Estimates for ideal, clean interfaces

estimated r²SCAN+rVV10 predicts that a Pm-3m TbHg(100)/F-43m ZnS(100) stack (remark: this method failed a lab check: work of separation) has an ideal work of separation (W_sep) of 2.8 J/m2.
estimated r²SCAN+rVV10 gives a Pm-3m YPt3(110)/Fm-3m YPo(100) stack an ideal work of separation (W_sep) of 2.89 J/m2.
estimated r²SCAN+rVV10 predicts that a Pnnm CuSe2(101)/Imm2 Cu2GeTe3(010) stack has an ideal work of separation (W_sep) of 0.46 J/m2.
estimated r²SCAN+rVV10 gives a Pm-3m Sr3SnO(110)/P4/nmm BaHCl(001) stack (remark: this method failed a lab check: work of separation) an ideal work of separation (W_sep) of 0.28 J/m2.
estimated r²SCAN+rVV10 predicts that a Pm-3m HfRu(100)/R-3 Mo3Te4(10-11) stack has an ideal work of separation (W_sep) of 2.61 J/m2.
estimated r²SCAN+rVV10 gives a Fd-3m SrPd2(100)/Cmcm InBr(010) stack (remark: this method failed a lab check: work of separation) an ideal work of separation (W_sep) of 1.51 J/m2.
estimated r²SCAN+rVV10 predicts that a Pm-3m Ti3InN(111)/P6_3/mmc Zn(0001) stack has an ideal work of separation (W_sep) of 2.41 J/m2.
estimated r²SCAN+rVV10 predicts that a P6_3mc CdSe(11-20)/P2_1/c La2SiO5(100) stack has an ideal work of separation (W_sep) of 0.74 J/m2.
estimated r²SCAN+rVV10 gives an I4_1/amd WB(001)/Fm-3m LaSe(100) stack an ideal work of separation (W_sep) of 2.08 J/m2.
estimated r²SCAN+rVV10 predicts that an I4/mmm TiH2(101)/Pm-3m Ba3SnO(100) stack has an ideal work of separation (W_sep) of 1.15 J/m2.
estimated r²SCAN+rVV10 predicts that an I-42d CuBSe2(103)/I-42d CuAlS2(103) stack has an ideal work of separation (W_sep) of 1.57 J/m2.
estimated r²SCAN+rVV10 predicts that a Pnnm NiSb2(010)/Fdd2 Ba3P4(010) stack (remark: this method failed a lab check: work of separation) has an ideal work of separation (W_sep) of 0.87 J/m2.
estimated r²SCAN+rVV10 predicts that a Cmcm ZrGe2(010)/Pm-3m Ti3InN(100) stack has an ideal work of separation (W_sep) of 3.32 J/m2.
estimated r²SCAN+rVV10 predicts that a P6_3/mmc Lu(0001)/P2_1/c Co2Al9(101) stack has an ideal work of separation (W_sep) of 3.36 J/m2.
estimated r²SCAN+rVV10 gives Pd(111) on rock salt-structured KBr(110) (remark: this method failed a lab check: a work of adhesion's change between two substrates) a separation work of 0.63 J/m2.
estimated r²SCAN+rVV10 gives a Cmcm ScGe(010)/Pca2_1 ZrO2(110) stack (remark: this method failed a lab check: work of separation) an ideal work of separation (W_sep) of 2.07 J/m2.
estimated r²SCAN+rVV10 predicts that Cmcm BaZnOS(001) on C2/c ZrMo2O8(20-1) has an ideal work of separation (W_sep) of 0.82 J/m2.
estimated r²SCAN+rVV10 gives a Fm-3m TaC(100)/I-42d CuAlSe2(110) stack (remark: this method failed a lab check: work of separation) an ideal work of separation (W_sep) of 0.85 J/m2.
estimated r²SCAN+rVV10 gives a Fm-3m PbTe(100)/Pn-3m SiC2N4(110) stack an ideal work of separation (W_sep) of 0.22 J/m2.
estimated r²SCAN+rVV10 predicts that Pm-3m NdCd(111) on Im-3m V(110) has an ideal work of separation (W_sep) of 2.93 J/m2.
estimated r²SCAN+rVV10 gives an I-42m NiSi3P4(100)/Fm-3m RbCl(100) stack an ideal work of separation (W_sep) of 0.21 J/m2.
estimated r²SCAN+rVV10 gives a Fm-3m PbTe(100)/P2_13 FeSi(100) stack an ideal work of separation (W_sep) of 1.68 J/m2.
estimated r²SCAN+rVV10 gives a Pa-3 PdSb2(100)/R-3m CuGaO2(01-12) stack (remark: this method failed a lab check: work of separation) an ideal work of separation (W_sep) of 0.62 J/m2.
estimated r²SCAN+rVV10 gives an I4/mmm ZrH2(101)/Fd-3m LuRh2(110) stack an ideal work of separation (W_sep) of 3.15 J/m2.